# Predictions of a model fitted to DFT

crystal; space group; case; functional; remark; result
orthorhombic CuGe₃MgYb; Fmmm, no. 69; -; ML-DFT (r2SCAN); -; lowest plasma frequency 2.6 eV
triclinic Ca₂NiO₉V₂; P-1, no. 2; -; ML-DFT (r2SCAN); -; largest atomic moment 1.0 μB
orthorhombic BaBrO₃V; Pnma, no. 62; -; ML-r2SCAN shifted to the HSE06 gap; -; refractive index at long wavelengths 2.0
tetragonal Hf₅Sb₅Zr₂; I-4m2, no. 119; -; ML-DFT (r2SCAN); -; vibrational free energy (200 K) -5 meV/atom
monoclinic Ag₄AlBaFe₃Ni₂; Pm, no. 6; -; ML-DFT (r2SCAN); -; highest plasma frequency 3.8 eV
monoclinic MnSc₂Se₄; Cm, no. 8; -; ML-DFT (r2SCAN); -; magnetisation 0.00 T
film of fcc Ac(100) on cubic TiN(100); -; -; ML-r2SCAN+rVV10; -; shortest distance across 2.7 Å
cubic GeSb₂Se₄; Fd-3m, no. 227; -; ML-r2SCAN with spin–orbit coupling; -; valence spin splitting coefficient α 0.000 eV Å
rhombohedral CuO₂Y; R-3m, no. 166; H in an interstitial position; ML-DD-RSH-CAM; further charges may be stable; transition level below conduction band (+1/0) 2.8 eV
rhombohedral Ge₂MnO₂₄P₆Sb₂; R-3, no. 148; -; ML-r2SCAN+U and HSE06; -; refractive index 1.7
Sn/In₀.₄₃₇₅Ga₀.₅₆₂₅As₀.₇₅P₀.₂₅ heterostructure, (110) orientation, at the in-plane lattice constant of GaAs; -; -; ML-HSE06 with spin–orbit coupling; -; predicted second layer's gap 1.0 eV
orthorhombic aluminum molybdate; -; vanadium substituting for Mo, in the growth that favours it most; ML-r2SCAN with HSE06 band edges; further charges may be stable; formation energy with Fermi level at valence band top (charge -1) 4.4 eV
Er2O2(PbN2); P-3m1; -; ML-r2SCAN shifted to the HSE06 gap; -; direct absorption at 589 nm 1 per μm
MgTi2FeP3O13; Fdd2; -; ML-r2SCAN+U; -; volume 12 Å³ per atom
Sr2RhSe3F; Pnma; -; ML-DFT (r2SCAN); -; predicted least direct gap 0.7 eV
tetragonal BaCu₂S₃Sr; I4mm, no. 107; -; ML-DFT (r2SCAN); -; longitudinal sound speed 4.5 km/s
monoclinic AgB₂₆N₂₇; Cm, no. 8; at 300 K; ML-DFT (r2SCAN); -; four phonon percent of heat carrying phonons scattering 7
monoclinic Ba₄Cu₃Sc₈; C2/m, no. 12; -; ML-DFT (r2SCAN); -; interband ε2 (1.5 eV) 19
tetragonal Nb₅Si₃ (pentaniobium trisilicide); I4/mcm, no. 140; -; ML-DFT (r2SCAN); -; vibrational free energy (298 K) 11 meV/atom
tetragonal Au₄IrNb₄; I4/mmm, no. 139; -; ML-DFT (r2SCAN); -; interband ε2 (0.75 eV) 59
rhombohedral Ag₂BaGaSn; R-3, no. 148; -; ML-DFT (r2SCAN); -; net moment 0.00 μB per atom
orthorhombic Ni₃RhTi₄; Cmce, no. 64; -; ML-DFT (r2SCAN); -; interband ε2 (1.5 eV) 20
orthorhombic As₂Ba₂MgNa₃P; Amm2, no. 38; -; ML-r2SCAN+rVV10; -; hole density of states mass 0.9 m_e
tetragonal Al₂Pt₈Se; P4/mmm, no. 123; -; ML-DFT (r2SCAN); -; universal anisotropy index 0.3
hexagonal BGeLi₃O₅; P-6, no. 174; -; ML-DFT (r2SCAN); -; distance to the next conduction band 1.3 eV
monoclinic BeHgS₂; Cm, no. 8; -; ML-r2SCAN+rVV10 and r2SCAN; -; largest shear d 12 pC/N
tetragonal AsORa₄Sb; I4mm, no. 107; -; ML-r2SCAN+rVV10; -; highest phonon frequency 318 cm-1
orthorhombic CaRhSn₂; Cmcm, no. 63; -; ML-DFT (r2SCAN); -; transverse sound speed 2.3 km/s
P4/nmm BiOCl(001) on P-43m Cu3VSe4(100); -; -; ML-r2SCAN+rVV10; -; shortest distance across 2.4 Å
monoclinic BCo₄ErH₁₃; Pc, no. 7; -; ML-r2SCAN+rVV10; 4f moments left out; lead of parallel spins over the best other order -22 meV per magnetic atom
NiZnGa3; Cmcm; -; ML-DFT (r2SCAN); -; least unscreened plasma energy over polarisations 4.4 eV
monoclinic Bi₃CrPS₉Sb; P2₁, no. 4; -; ML-r2SCAN+rVV10; -; net moment 0.00 μB per atom